Estimated by a model fitted to DFT

formula; method; remark; result
I4/mmm MoSi2(110) on P6/mmm ThIr5(0001); estimated r2SCAN+rVV10; -; work per unit area to separate the interface into two free surfaces 5.3 J m⁻²
CuPd(110) in contact with Al-terminated Ti2AlC(0001); estimated r2SCAN+rVV10; this method has passed no lab check, and failed one on pairs that react; reversible work per unit area to separate the interface into two free surfaces 4 J m⁻²
cubic HfW2(100) with a cubic ScPt3(100) overlayer; estimated r2SCAN+rVV10; -; work per unit area to separate the interface into two free surfaces 5.55 J m⁻²
R-3m KLaTe2(0001) on Fm-3m CaO(100); estimated r2SCAN+rVV10; -; work per unit area to separate the interface into two free surfaces 0.25 J m⁻²
orthorhombic YCuS2(100) with an orthorhombic AlGaN2(010) [wurtzite (10-10)] overlayer; estimated r2SCAN+rVV10; -; work per unit area to separate the interface into two free surfaces 0.74 J m⁻²
I-4 Zr3Te(110) on P4/mbm V3B2(201); estimated r2SCAN+rVV10; -; work per unit area to separate the interface into two free surfaces 4.36 J m⁻²
orthorhombic zinc orthostannate (101) [spinel (111)] with a rhombohedral Ti5Al2C3(0001) overlayer; estimated r2SCAN+rVV10; this method failed a lab check: work of separation; work per unit area to separate the interface into two free surfaces 3.12 J m⁻²
monoclinic indium germanate (110) with an orthorhombic CsCuO(110) overlayer; estimated r2SCAN+rVV10; -; work per unit area to separate the interface into two free surfaces 0.56 J m⁻²
P4/nmm PbClF(001) on Cmcm Sr3Sn2O7(100); estimated r2SCAN+rVV10; -; work per unit area to separate the interface into two free surfaces 0.57 J m⁻²
FeB-type zirconium monogermanide (001) with a titanium disilicide (021) [Cmcm] overlayer; estimated r2SCAN+rVV10; -; work per unit area to separate the interface into two free surfaces 2.28 J m⁻²
Ir(001) on BaWO4(101) (scheelite structure); estimated r2SCAN+rVV10; this method failed a lab check: a work of adhesion's change between two substrates; reversible work per unit area to separate the interface into two free surfaces 0.81 J m⁻²
tetragonal copper cadmium tin sulfide (001) with a tetragonal hafnium dihydride (101) overlayer; estimated r2SCAN+rVV10; this method failed a lab check: work of separation; work per unit area to separate the interface into two free surfaces 1.29 J m⁻²
P6/mmm SrPd5(10-10) on Fm-3m GdSb(100); estimated r2SCAN+rVV10; -; work per unit area to separate the interface into two free surfaces 2.98 J m⁻²
Aem2 Ta3S2(010) on R-3c Cr2O3(01-12); estimated r2SCAN+rVV10; this method failed a lab check: work of separation; work per unit area to separate the interface into two free surfaces 0.52 J m⁻²
titanium disilicide (111) [Fddd] with a fcc gold(100) overlayer; estimated r2SCAN+rVV10; -; work per unit area to separate the interface into two free surfaces 2.39 J m⁻²
Imm2 Cu2SnTe3(010) on R-3c LaAlO3(11-20); estimated r2SCAN+rVV10; this method failed a lab check: work of separation; work per unit area to separate the interface into two free surfaces 0.62 J m⁻²
cubic calcium oxide (100) with a tetragonal silver hexafluorotantalate (001) overlayer; estimated r2SCAN+rVV10; -; work per unit area to separate the interface into two free surfaces 0.97 J m⁻²
Pm-3m TbZn(110) on Pnma Ni2Ge(100); estimated r2SCAN+rVV10; -; work per unit area to separate the interface into two free surfaces 2.8 J m⁻²
β-TeO3(01-12) with a marcasite-type copper diselenide (010) overlayer; estimated r2SCAN+rVV10; this method failed a lab check: work of separation; work per unit area to separate the interface into two free surfaces 1.18 J m⁻²
WC-type molybdenum phosphide (0001) with a hexagonal LaGa2(10-11) overlayer; estimated r2SCAN+rVV10; -; work per unit area to separate the interface into two free surfaces 3.38 J m⁻²
hexagonal gallium(II) sulfide (0001) with a tetragonal tantalum dioxide (100) overlayer; estimated r2SCAN+rVV10; this method failed a lab check: work of separation; work per unit area to separate the interface into two free surfaces 0.2 J m⁻²
Cmcm BaPd(010) on I23 Bi12SiO20(100); estimated r2SCAN+rVV10; this method failed a lab check: work of separation; work per unit area to separate the interface into two free surfaces 1.28 J m⁻²
scheelite-type CaZnF4(101) with a hexagonal zirconium diboride (0001) overlayer; estimated r2SCAN+rVV10; this method failed a lab check: work of separation; work per unit area to separate the interface into two free surfaces 2.64 J m⁻²
trigonal gallium arsenate (01-12) with a CsCl-type SmRh(110) overlayer; estimated r2SCAN+rVV10; this method failed a lab check: work of separation; work per unit area to separate the interface into two free surfaces 2.71 J m⁻²